AlIn deposited on silica / ML-r²SCAN (remark: a learned potential made the glass) / unrelaxed W_sep: 0.29 J/m^2
amorphous Si₀.₈Al₀.₁₅Zr₀.₀₅O₁.₄N₀.₃₅ / ML-r²SCAN+rVV10 (remark: a learned potential made the glass) / energy of formation ΔEf: -2.58 eV atom⁻¹
SrCaLaBiO₆ (P-4n2) / ML-r²SCAN, without spin-orbit coupling, over all directions / CBM effective mass: 0.70 mₑ
Mg₂Al₂Se₅ bilayer / ML-r²SCAN+rVV10 (remark: this method failed a lab check) / work of separation: 0.239 J/m^2
In₀.₀₆₂₅Al₀.₉₃₇₅As₀.₀₆₂₅P₀.₉₃₇₅–InAlAs (In fraction 0.125) heterointerface, strained to GaP (001) / ML-HSE06 + spin-orbit coupling (remark: this method failed a lab check) / valence band offset ΔEv (positive if lower in the second layer): -0.71 eV
ML bismuth telluride/zirconium silicon sulfide / ML-r²SCAN+rVV10 / unrelaxed work of adhesion: 0.31 J/m^2
SrCu₂F₈ (I422) / ML-r²SCAN / CBM effective mass: 6.5 mₑ
(001)-oriented Y₃PTe₃ surface (P2₁/m) / ML-r²SCAN / adsorption energy E_ads of H at the r2SCAN level: 0.63 eV
(001)-oriented TiIn surface (P4/nmm) / ML-r²SCAN / γ_surf: 0.96 J/m^2
ZnNbP₂ (P1) / ML-r²SCAN / formation energy from the elements: -0.57 eV atom⁻¹
BaTi6O13 (P-1), P on O's site / an ML model of the study of a defect (r²SCAN, against HSE06's band edges) (remark: further charges may be stable) / defect formation energy at mid-gap under the most favorable growth conditions: -0.25 eV
Sn2H5CuO4Ti (P21/c) / ML-HSE06 / estimated E_gap: 2.20 eV